* RaSrTi2O6 (P3m1): ML-r2SCAN shifted to the HSE06 gap Δn at 589 nm 0.054
* Ca4AuGe3 (Pmm2): ML-r²SCAN ν 0.246
* Co3P (R3): ML-r²SCAN first (lowest) plasmon energy 21.1 eV
* Ge2ON2(100) (Cmc21) on a NdAlO3(01-12) (R-3c) substrate: ML-r2SCAN+rVV10 shortest nearest-neighbour distance across the interface 1.74 Å
* NiRuF6 (R-3): ML-r2SCAN+U largest phonon DOS gap 58 cm⁻¹
* Nb3Cr2 (P2/m): ML-r²SCAN luminous transmittance of a 10 nm thick film 13.9 %
* SrAu(PO4)F2 (P21/c): ML-r2SCAN+U electron density-of-states effective mass 9.1 m_0
* Bi3RhO7 (C2221): ML-r²SCAN second-order elastic constant C12 91 GPa
* Fe(110)/MoSi2(101) interface: ML-r2SCAN+rVV10 interlayer distance at the interface 1.78 Å
* CsBiPbS4 (P21/c): ML-r2SCAN+rVV10 valence-band separation E_v1 − E_v2 0.006 eV
* TiZn2Sn (P4/mmm): ML-r²SCAN θ_Debye 380 K
* Ba2OS (Cmc21): ML-r2SCAN+rVV10 shifted to the HSE06 gap refractive index n in the crystallographic c direction at λ = 589 nm 2.11